Estimates for ideal, clean interfaces

Within ML-r2SCAN+rVV10, monoclinic Ni3Sn4(100)/cubic Ta(100) is found to have a separation work of 4.06 J/m2.